{"formula": "Ta on β-Ga2O3(100)", "xc": "ML-r2SCAN meta-GGA", "interface energy per unit area [J/m2]": -1.5}
{"formula": "Zr2Ni–diamond (001) interface", "xc": "ML-r2SCAN meta-GGA", "interface energy per unit area [J/m2]": 2.7}